Machine-learning estimates, not calculations

[estimated HSE] α-quartz silicon(IV) oxide in P3_221, no. 154, Hf-N pair (Hf_Si–N_i) (remark: shallow levels aren't counted): trap depth E_c − E_t (0/-1) = 4.02 eV
[estimated HSE] monoclinic ordered Hf0.5Zr0.5O2 in Pc, no. 7, Ca-Ga pair (Ca_Zr–Ga_Hf), atomically ordered alloy (remark: shallow levels aren't counted): trap level E_t − E_v (-1/-3) = 1.62 eV
[ML-HSE] hexagonal lanthanum(III) oxide, La-vacancy pair (La_O–V_O) (remark: shallow levels aren't counted): trap level E_t − E_v (+5/+3) = 2.81 eV
[ML-estimated HSE] monoclinic indium gallium zinc oxide in P2/m, no. 10, Sr-Te pair (Sr_Ga–Te_O), atomically ordered alloy: binding energy of the complex (Sr_Ga′ + Te_O^{×} -> (Sr_Ga–Te_O)′, isolated defects minus complex) = 0.29 eV
[ML-predicted HSE] elemental silicon, Au-Zn pair (Au_Si–Zn_Si) (remark: shallow levels aren't counted): trap level E_t − E_v (-1/-2) = 1.11 eV
[ML-estimated HSE] HfO2 in Pca21, Al on Hf's site next to a vacancy of Hf: binding energy of the complex (neutral pair from neutral constituents, isolated defects minus complex) = 1.16 eV
[estimated HSE] 4H-carborundum, Ti-Ni pair (Ti_Si–Ni_i) (remark: shallow levels aren't counted): trap level E_t − E_v (+1/0) = 1.02 eV
[estimated HSE] θ-aluminium oxide, Re_i diffusion, net charge 0: migration barrier = 0.65 eV
[estimated HSE] gallium mononitride, P-N pair (P_Ga–N_i) (remark: shallow levels aren't counted): trap depth E_c − E_t (+2/+1) = 2.33 eV
[ML-r²SCAN] AlAs in F-43m, Be migration by the interstitial mechanism, zinc-blende, charge +2: migration barrier = 0.49 eV
[surrogate HSE] CuAu-I ordered In0.5Ga0.5As in P-4m2, no. 115, Be-La pair (Be_Ga–La_In), atomically ordered alloy: binding energy of the complex (E_F at the CBM, isolated defects minus complex) = 0.09 eV
[surrogate HSE] aluminium nitride, Br-Mg pair (Br_N–Mg_Al): binding energy of the complex (E_F at the VBM, isolated defects minus complex) = 0.82 eV
[ML-estimated HSE] tetragonal SrTiO3 in I4/mcm, As on O's site next to a vacancy of Ti (remark: shallow levels aren't counted): trap level E_t − E_v (+3/+1) = 1.74 eV
[ML-predicted r²SCAN] diamond-cubic carbon, As_i diffusion, triply positive: migration barrier = 4.04 eV
[ML-predicted HSE] β-trisilicon tetranitride in P6_3/m, no. 176, La-O pair (La_Si–O_N): binding energy of the complex (E_F at the CBM, isolated defects minus complex) = -0.35 eV
[ML-estimated HSE] wurtzite ZnO in P63mc, In on Zn's site next to Re on Zn's site: binding energy of the complex (E_F at midgap, isolated defects minus complex) = -0.84 eV
[ML-estimated HSE] β-gallia in C2/m, no. 12, Cl-H pair (Cl_i–H_i): binding energy of the complex (Cl_i′ + H_i^{•} -> (Cl_i–H_i)^{×}, isolated defects minus complex) = 1.05 eV
[surrogate HSE] cubic yttrium(III) oxide, Ca-Fe pair (Ca_Y–Fe_Y): binding energy of the complex (neutral pair from neutral constituents, isolated defects minus complex) = 0.85 eV
[ML-predicted HSE] germanium, vanadium substitutional paired with the N interstitial: binding energy of the complex (vanadium_Ge′ + N_i^{•} -> (vanadium_Ge–N_i)^{×}, isolated defects minus complex) = 1.39 eV
[surrogate HSE] tetragonal hafnium(IV) silicate in I4_1/amd, no. 141, Se-vacancy pair (Se_O–V_Hf): binding energy of the complex (Se_O^{×} + V_Hf^{×} -> (Se_O–V_Hf)^{×}, isolated defects minus complex) = 5.85 eV
[estimated HSE] gallium monoarsenide, F-O pair (F_As–O_As): binding energy of the complex (neutral pair from neutral constituents, isolated defects minus complex) = 0.98 eV
[estimated HSE] rutile germanium oxide in P4_2/mnm, no. 136, C-Mo pair (C_O–Mo_Ge): binding energy of the complex (neutral pair from neutral constituents, isolated defects minus complex) = 2.82 eV
[ML-estimated HSE] zincblende zinc(II) sulfide, N_i diffusion, triply negative: migration barrier = 1.7 eV
[ML-r²SCAN] WS2 in P63/mmc, I migration by the interstitial mechanism, bulk 2H, charge +1: migration barrier = 0.8 eV